ML estimates for materials that may not exist (not first-principles results).

Compound  Symmetry  Case  Functional  Remark  Result
monoclinic Cs2 Np1 O6 Tl3  C2/m, no. 12  -  ML-r²SCAN  -  bulk modulus 32 GPa
CoHf3Zr3TaO16  P1  -  ML-r2SCAN+rVV10  -  bulk modulus 212 GPa
junction between PbHfO3 and BaHfxSn1−xO3 (x = 0.75), strained to SrTiO3 (001)  -  -  an ML model of a dielectric-dependent hybrid+SOC  this method failed a lab check  VBO (first layer relative to the second layer) 1.3 eV
cubic Ga1 Os2  Fd-3m, no. 227  -  ML-r2SCAN, from the Fermi surface  -  average unscreened plasma frequency 4.7 eV
monoclinic Cd1 I4 Sr1  C2/m, no. 12  -  ML-HSE06  -  estimated E_gap 3.3 eV
tetragonal Cr1 Na1 Se2(110) surface  I-42d, no. 122  -  ML-r²SCAN  -  γ_surf 0.4 J m⁻²
TiB  Cmcm  -  ML-r2SCAN, quasi-harmonic to first order  -  average linear CTE at 300 K (r2SCAN) 6 ppm/K
Ruddlesden–Popper BaLa2In2O7  -  Gd_La, Δμ at the growth limit of lowest defect ΔH_f  ML-r2SCAN with HSE06 band edges  further charges may be stable  midgap formation energy 0.0 eV
cubic O12 Pr3 Sc5  Ia-3d, no. 230  -  ML-HSE06+D3  without LO-TO splitting  highest optical phonon frequency at Γ 746 cm^-1
AgMg2AlTe4  I-42m  V on Mg's site  ML-r2SCAN+rVV10 with HSE06 band edges  further charges may be stable  charge-state transition level (1+/0) referenced to the VBM 0.9 eV
tetragonal Ba8 F28 Ge7 O2  P42/nmc, no. 137  -  ML-r²SCAN  -  directionally averaged lattice thermal conductivity κ_l at 300 K for a monoisotopic composition (Peierls–Boltzmann equation, r2SCAN) 0.9 W/m·K
a-SiO2/a-HfO2 interface with In–P oxide interlayer (cation ratio 50:50)  -  -  ML-r²SCAN  a learned potential made the glass; this method failed a lab check; the HfO2 is largely crystalline  ΔV_th -0.26 V